Surrogate-model predictions

ScSb(100)/IrO2(100) was studied in ML-estimated r2SCAN+rVV10, where its work of separation per unit area equals 3.2 J/m^2.